ScPd₂Ga in contact with ZnO(101̄0) by ML-r2SCAN with HSE06 band edges (remark: this method failed a lab check) → φBn -0.31 eV
B₀.₄₅Ga₀.₂₄Zn₀.₁₈Al₀.₁₃O₁.₄₁ glass by ML-r2SCAN+rVV10 (remark: a learned potential made the glass) → density (d) 3.54 g/cm^3